Machine-learning estimates for materials that may not exist (not simulated directly)

[ML-DFT (r2SCAN)] K₃BeH₅ [I4/mcm]: binding energy of the electron polaron = 246 meV